Output of a DFT surrogate (not first-principles results).

At the ML-r2SCAN level, BaPd3As2 (space group C2/m) shows a shear modulus μ of 28.2 GPa.
According to ML-r2SCAN, TiZn2B3Rh3 (space group No. 160) has a shear modulus μ of 85 GPa.
According to ML-r2SCAN, Ti2MgSrN (space group No. 123) has a shear modulus μ of 55 GPa.
According to ML-r2SCAN, YTaNi8B2 (space group P6/mmm) has a shear modulus μ of 96 GPa.
According to ML-r2SCAN, Ca2PaN3 (space group No. 6) has a shear modulus μ of 57 GPa.
At the ML-r2SCAN level, Sr2Al2O5 (space group No. 55) shows a shear modulus μ of 74 GPa.
According to ML-r2SCAN, Sr2Ir2Si2B (space group No. 12) has a shear modulus μ of 45.4 GPa.
At the ML-r2SCAN+rVV10 level, KSbTe2 (space group No. 166) shows a shear modulus μ of 18.9 GPa.